Formula; Space group; Case; Functional; Remark; Result
Tl3PSe2S2; No. 31; -; ML-DFT (r2SCAN); -; max. shear d coefficient 39 pC/N
BaGa8Zn4; No. 82; -; ML-DFT (r2SCAN); -; interband contribution to ε_2 at 3 eV 14.5
NH4ReO4; No. 88; -; ML-r2SCAN + SOC; -; CB spin-splitting coefficient α 0.0000 eV Å
AuMoVO6; C2/c; -; ML-r2SCAN+U shifted to the HSE06 gap; -; direct absorption onset at α = 10 μm⁻¹ 2.07 eV
Mn3Al; No. 223; V_Mn×, Mn-rich limit; ML-DFT (r2SCAN); -; formation energy before relaxation 1.50 eV
Tl2Ti2O5; No. 14; V_O×, O-rich limit; ML-r2SCAN+rVV10; -; change in net magnetisation 0.00 μB
Fr2AgF6; No. 143; temperature: 300 K; ML-r2SCAN+rVV10; -; specific-heat-weighted anharmonic phonon linewidth in percent of frequency 6.38
tetragonal CuAl2(211) on top of cubic RbH(100); -; -; ML-r2SCAN+rVV10 with HSE06 band edges; this method failed a lab check; hole Schottky barrier 2.84 eV
Sc2InSi2; No. 127; -; ML-DFT (r2SCAN); -; colour parameter L* 77.8
Zr2Rh3Pd3; Pmmm; -; ML-DFT (r2SCAN); -; formation enthalpy with spin-orbit coupling -0.76 eV/atom
SbAs2P3Se4S8; No. 6; -; ML-r2SCAN+rVV10; -; estimated volume deformation potential of the band gap a_V 1.34 eV
NiAu2F8; No. 14; -; ML-DFT (r2SCAN); -; ionic part of the relative permittivity 1.52
AgGeVCl6; No. 149; -; ML-r2SCAN+U+rVV10; -; spacing between the uppermost valence band and the next one of like spin 0.184 eV
SrHfInHg2; No. 44; -; ML-DFT (r2SCAN); -; Debye velocity 1.80 km s⁻¹
Mg2MnSe3; No. 9; -; ML-r2SCAN+rVV10; -; bandgap pressure coefficient α_P 59 meV/GPa
Y32AlGa8Sn3; No. 156; -; ML-DFT (r2SCAN); -; interband contribution to ε_2 at 5 eV 6.05
Ca2ZnAs2; No. 36; -; ML-r2SCAN+rVV10; -; θ_D (from mean phonon frequency) 301 K
orthorhombic perovskite SrNbO3(010)/tetragonal CoPt(001) stack; -; -; ML-r2SCAN+rVV10; -; Φ(SrNbO3) − Φ(CoPt) -2.85 eV
Ga2Te3; I41md; -; ML-r2SCAN+rVV10 and r2SCAN; -; maximum longitudinal piezoelectric coefficient d_33* 2.0 pC/N
GaCoO3; Pnma; at 300 K; ML-r2SCAN+U; -; ω at 90% κ_ph accumulation 253 cm⁻¹
I4/mmm TiAl3(112) on P63/mmc MoTe2(0001); -; -; ML-r2SCAN+rVV10; -; interface dipole Δ -0.02 eV
ZnIn2Se4; No. 121; -; ML-r2SCAN+rVV10 and r2SCAN; -; largest piezoelectric energy harvesting (PEH) figure of merit 0.57 GPa
Be2Al5Zn3P5S5; No. 146; temperature: 300 K; ML-DFT (r2SCAN); -; median heat-carrier lifetime 56 ps
SrAl2F8; No. 12; -; ML-DFT (r2SCAN); -; estimated V(∂E_g^dir/∂V) -6.05 eV